A fitted model's guesses for real and hypothetical materials (not first-principles results).

ML-r2SCAN with HSE06 band edges run on β-Ga2O3(010)–IrO2 interface (remark: this method failed a lab check) finished: φBp = 2.4 eV
ML-r2SCAN with HSE06 band edges run on ZnS(110)–LaRh2 interface (remark: this method failed a lab check) finished: φBp = 2.3 eV
ML-r2SCAN with HSE06 band edges run on ScPd2Ga on InP(110) (remark: this method failed a lab check) finished: φBp = 1.2 eV
ML-r2SCAN with HSE06 band edges run on O-terminated diamond(111)–FeSn interface (remark: this method failed a lab check) finished: φBp = 1.5 eV
ML-r2SCAN with HSE06 band edges run on Ge(111)–InP3 interface (remark: this method failed a lab check) finished: φBp = 0.2 eV
ML-r2SCAN with HSE06 band edges run on Ge(001)–Nb2Se3 interface (remark: this method failed a lab check) finished: φBp = 0.1 eV
ML-r2SCAN with HSE06 band edges run on GaP(001)–Ag3In interface (remark: this method failed a lab check) finished: φBp = 0.8 eV
ML-r2SCAN with HSE06 band edges run on InAlAs2(001)–Zr2Si interface (remark: this method failed a lab check) finished: φBp = 0.9 eV
ML-r2SCAN with HSE06 band edges run on AlGaN2(000-1)–Mo3Ge interface (remark: this method failed a lab check) finished: φBp = 2.2 eV
ML-r2SCAN with HSE06 band edges run on AlGaN2(0001)–PtSn interface (remark: this method failed a lab check) finished: φBp = 2.3 eV
ML-r2SCAN with HSE06 band edges run on 6H-SiC(0001)–LaZn5 interface (remark: this method failed a lab check) finished: φBp = 1.9 eV
ML-r2SCAN with HSE06 band edges run on SiGe(001)–CoSi interface (remark: this method failed a lab check) finished: φBp = 0.3 eV